Pd (001) on top of BaO-ended BaTiO3 (001)
functional: ML-r2SCAN+rVV10
remark: this method failed a lab check
work of adhesion (at most twice the metal's surface energy): 0.95 J/m²

rhombohedral CaSn2As2 (R-3m, no. 166)
functional: ML-r2SCAN+rVV10
Debye temperature: 284 K